Please note that all values here are machine-learned estimates of the indicated method's results, not actual calculations or measurements. Some random noise has been added.

Surrogate r²SCAN | the Y3Ge5/Si(111) heterointerface hosting a substitutional Be atom (remark: an idealized interface) | interface segregation energy | about -1.3 eV
At the surrogate r²SCAN+rVV10 level, the work of separation (relaxed separated slabs minus the joined interface, per unit area, with the impurity on its preferred side) for the Rh(111)/ZrO2(-111) (baddeleyite type) interface with 11.3 atoms of Cl per square nanometre (remark: this method failed a lab check: a work of adhesion's change between two substrates) is 0.76 J m-2.
Evaluating the interstitial-to-cluster binding energy for the complex formed when interstitial Cu joins a vacancy whose nearest neighbours include four As in Si (remark: all defects neutral) with surrogate HSE gives 2.7 eV.
Result for an extra Pt atom between lattice sites trapped by the vacancy-dopant cluster P3V in germanium (Ge), surrogate HSE level, interstitial trapping energy (energy before capture minus energy after, neutral charge states throughout): 4.1 eV.
The entry for Ga on Ge's site next to H on Si's site in zinc-blende SiGe (F-43m, an ordered alloy) records the surrogate HSE binding energy for neutral pair from neutral constituents (positive if bound) as about 1.2 eV.
The surrogate HSE functional places the interstitial detachment energy (cost of moving the added interstitial far from the cluster, all species neutral) for interstitial Pt added to a cluster of two Mg substituted next to a vacancy in diamond cubic Si (Fd3̄m) at about 2.8 eV.
